Estimated by a model fitted to DFT

crystal	system	method	binding energy (positive if they attract) (Fermi level at mid-gap) [eV]
m-hafnium(IV) oxide	(Zr_Hf + H_i) complex	ML-estimated HSE06 hybrid DFT	0.01